Machine-learning estimates, not calculations

Formula  Space group  Case  Functional  Migration barrier [eV]
GaSb  F-43m  Ru migration by the interstitial mechanism, zinc-blende, charge +1  ML-estimated DFT-HSE06  0.74